Learned estimates of DFT results (not simulated directly):

[ML-RPBE] tetragonal AlZrTaO6 (P42nm, tetragonal), (110)-oriented surface: RPBE adsorption energy of H = 0.09 eV
[ML-BEEF-vdW, on RPBE's structures] tetragonal Ti5CuSi5Se5S (P4/nmm, tetragonal), (001)-oriented surface: BEEF-vdW sulfur adsorption energy E_ads = 1.06 eV
[an ML model of the study of adsorption in HSE06 (starting from r²SCAN's structures)] monoclinic PbGa2O4 (P21/m, monoclinic), (100)-oriented surface: ΔE_F* (HSE06) = 1.73 eV
[ML-DFT (r2SCAN)] hexagonal Ti2AlB2 (P-6m2, hexagonal), (10-11)-oriented surface: DFT-r2SCAN OOH adsorption energy = 1.57 eV
[ML-DFT (r2SCAN)] MgZrN2 (R-3m), (10-14) surface: DFT-r2SCAN H2O adsorption energy = -0.70 eV
[ML-RPBE] AgBi3 (Imm2), (100) surface: RPBE adsorption energy of H = 0.56 eV
[an ML model of the study of adsorption in HSE06+D4 (starting from r²SCAN's structures)] tetragonal ZrTiAs (I4/mmm, tetragonal), (001)-oriented surface: HSE06+D4 adsorption energy of hydrogen = -0.67 eV
[ML-RPBE] ErNi12B6 (R-3m), (02-21) surface: RPBE adsorption energy of C = 1.93 eV
[an ML model of the study of adsorption in HSE06+D4 (starting from r²SCAN's structures)] hexagonal NiZn (P63/mmc, hexagonal), (10-10)-oriented surface: HSE06+D4 adsorption energy of hydrogen = -0.69 eV
[ML-RPBE] hexagonal Sc4GaC3 (P63/mmc, hexagonal), (0001)-oriented surface: RPBE adsorption energy of H = -1.08 eV
[an ML model of the study of adsorption in HSE06 (starting from r²SCAN's structures)] tetragonal ZrNi4As2 (P42/mnm, tetragonal), (211)-oriented surface: ΔE_F* (HSE06) = -1.37 eV
[ML-DFT (r2SCAN)] tetragonal Nb2VGe2 (P4/mbm, tetragonal), (201)-oriented surface: adsorption energy E_ads of O at the r2SCAN level = -2.12 eV
[ML-DFT (r2SCAN)] monoclinic LaPaC2 (P2/m, monoclinic), (001)-oriented surface: adsorption energy E_ads of C at the r2SCAN level = 2.07 eV
[ML-RPBE] SrMnNb4O12 (P21/c), (110) surface: RPBE adsorption energy of O = 1.58 eV
[ML-DFT (r2SCAN)] tetragonal Na2LaAlS4 (I-42m, tetragonal), (112)-oriented surface: DFT-r2SCAN CO adsorption energy = -0.56 eV
[ML-DFT (r2SCAN)] hexagonal GaPdSn (P-62m, hexagonal), (11-21)-oriented surface: adsorption energy E_ads of O at the r2SCAN level = 0.14 eV
[ML-RPBE] CaAl2Zn2Pd (P6/mmm), (10-10) surface: RPBE adsorption energy of N = -0.77 eV
[ML-RPBE] rhombohedral CrH9Ru2Rh4 (R32, rhombohedral), (10-11)-oriented surface: CH3 adsorption energy (RPBE) = 0.72 eV
[ML-DFT (r2SCAN)] tetragonal IrSn2 (I4/mcm, tetragonal), (110)-oriented surface: adsorption energy E_ads of H at the r2SCAN level = -0.40 eV
[ML-RPBE] tetragonal CaAuZnSi2 (I-4m2, tetragonal), (114)-oriented surface: RPBE adsorption energy of N = -0.20 eV
[ML-RPBE] MgNb2Mn3C6 (C2/m), (131) surface: RPBE adsorption energy of H = -0.37 eV
[ML-RPBE] trigonal NiAlSb2 (P-3m1, trigonal), (10-10)-oriented surface: RPBE adsorption energy of H = -0.03 eV
[ML-DFT (r2SCAN)] rhombohedral DyMo6O8 (R-3, rhombohedral), (11-20)-oriented surface: adsorption energy E_ads of O at the r2SCAN level = -0.06 eV
[ML-DFT (r2SCAN)] cubic CeRh3La (Pm-3m, cubic), (211)-oriented surface: adsorption energy E_ads of N at the r2SCAN level = -1.05 eV
[an ML model of the study of adsorption in HSE06+D4 (starting from r²SCAN's structures)] MgZrSe3 (P21/m), (111) surface: HSE06-D4 adsorption energy of CH3 = 1.04 eV
[ML-RPBE] tetragonal YPd7Bi2 (I4/mmm, tetragonal), (001)-oriented surface: RPBE adsorption energy of O = 1.63 eV
[an ML model of the study of adsorption in HSE06+D4 (starting from r²SCAN's structures)] monoclinic SrTm2S4 (P2/m, monoclinic), (111)-oriented surface: HSE06+D4 adsorption energy of oxygen = 1.21 eV
[ML-DFT (r2SCAN)] orthorhombic NdNi2In (Pmma, orthorhombic), (010)-oriented surface: adsorption energy E_ads of O at the r2SCAN level = -1.74 eV
[ML-DFT (r2SCAN)] orthorhombic Y3In5Pt56Rh7 (Immm, orthorhombic), (001)-oriented surface: adsorption energy E_ads of H at the r2SCAN level = -0.68 eV
[ML-DFT (r2SCAN)] ScHfZr2O (P4/mmm), (110) surface: adsorption energy E_ads of F at the r2SCAN level = -3.05 eV
[ML-RPBE] tetragonal NbInSiBPt2 (P4/mmm, tetragonal), (105)-oriented surface: RPBE adsorption energy of O = -1.06 eV
[an ML model of the study of adsorption in HSE06 (starting from r²SCAN's structures)] hexagonal ZnGe (P6/mmm, hexagonal), (21-31)-oriented surface: OH adsorption energy (HSE06) = -0.14 eV